The numbers that follow are not calculations or measurements: all are machine-learned estimates of what the specified method would give. Some random noise has been added.

For the W_i defect at the boundary between Si (001) and a film of Cu3Se2 (remark: an idealized interface), the estimated r2SCAN meta-GGA segregation energy (negative when the best interface site is more stable than a site inside the semiconductor) is about -0.9 eV.
Turning to the chlorine–chlorine complex (Cl_O–Cl_O) in α-quartz GeO2, the estimated HSE06 hybrid DFT complex binding energy (neutral pair from neutral constituents, positive means attraction) amounts to about -0.48 eV.
The separation energy per unit area (after relaxation, impurity kept on the side that minimizes the energy) for Ti-ended TiB2 (0001) covered first with fluorine impurities at 3.2e14 cm⁻² and then with Mo (110) (remark: this method has passed no lab check, and failed one on pairs that react), according to estimated r²SCAN+rVV10, is 3.62 J/m2.
What does estimated HSE06 hybrid DFT give for the vacancy-dopant cluster binding energy (amount by which the neutral cluster lies below all its isolated neutral parts) of a vacancy with one Zn and one C on neighbouring lattice sites in diamond-cubic germanium (Fd-3m)? 1.3 eV.
With the estimated HSE06 hybrid DFT functional, the defect-pair binding energy (all species neutral, positive for attraction) for a vacancy left by a missing Se atom as a nearest neighbour of substitutional silicon on the Se site in 1L-MoSe2 works out to about 1.5 eV.
What does estimated r2SCAN meta-GGA give for the relaxed separation work of TiN (001) on B-ended Ta2B (001) with carbon at 0.44 monolayer coverage trapped beneath the film (remark: not checked against measurements)? 0.4 J/m2.
With exchange and correlation described by estimated r2SCAN meta-GGA, the relaxed film-substrate work of separation for a layer of Pd (111) on a substrate of β-silicon nitride-structured Si3N4 (10-10) with oxygen at an areal density of 6.8 nm^-2 sandwiched between them (remark: not checked against measurements) is 1.7 J/m2.
Going by estimated r²SCAN+rVV10, the work of separation for the Ag (111)/tetragonal zirconia-structured HfO2 (101) interface with 8.9 carbon atoms per square nanometre (remark: this method failed a lab check: a work of adhesion's change between two substrates) should be 0.5 J/m2.
At the estimated r2SCAN meta-GGA level, the bulk-to-interface segregation energy for an interface between Pt2Ga3 and Si (111) containing substitutional sulfur (remark: an idealized interface) is -1.6 eV.
At the estimated r2SCAN meta-GGA level, the best-site segregation energy (interface minus semiconductor interior) for substitutional tellurium on the Ge site at the interface between Pt and Ge (111) (remark: an idealized interface) is about -1.99 eV.
We report the estimated r²SCAN+rVV10 interfacial work of separation for CoSi2 (111) covered first with oxygen at an areal density of 10.2 nm^-2 and then with NiAl (110) (remark: this method has passed no lab check, and failed one on pairs that react) as 0.9 J/m2.
This section concerns boron on a host lattice site where Ca5Si3 meets Ge (001) (remark: an idealized interface), whose best-site segregation energy in estimated r2SCAN meta-GGA is -1.09 eV.
For the Al (001)/polar orthorhombic hafnia-structured ZrO2 (100) interface with 9.7 atoms/nm² of oxygen (remark: this method failed a lab check: a work of adhesion's change between two substrates), the relaxed adhesion energy (work per area to split the interface, minimized over which surface keeps the impurity) at the estimated r²SCAN+rVV10 level of theory is 1.8 J/m2.
The estimated r2SCAN meta-GGA number for the relaxed film-substrate work of separation of the Sb (0001)/Hf-ended HfB2 (0001) boundary decorated with sulfur impurities at 9.8e14 cm⁻² (remark: not checked against measurements) is 0.12 J/m2.
Question: For F on Si's site next to interstitial Ag in diamond cubic Si (Fd-3m), what is the binding energy (positive if they attract) (between neutral defects) in estimated HSE06 hybrid DFT? Answer: 3.0 eV.
